At the ML-r2SCAN+U level, monoclinic CoMo₂Ir₃Ru₄O₁₉ (P2/m) shows a second-order elastic constant C13 of 183 GPa.

At the ML-DFT-r2SCAN level, trigonal Ba₂Mg(CO₃)₃ (P31c) shows a phonon contribution to the Helmholtz free energy (T = 298 K) of 70 meV atom⁻¹.

At the ML-r2SCAN+rVV10 with HSE06 band edges level, a Sn dopant on a Sb site in rhombohedral CuSbS₃ (R3̄) (at the chemical potential limit most favorable to the defect) (remark: further charges may be stable) shows a defect formation energy at the valence band maximum (q = -1) of 0.98 eV.

According to ML-DFT-r2SCAN, tetragonal Hf₄InAg₃Ru₈ (P4₂/mmc) has a cell volume per atom of 15.9 Å^3/atom.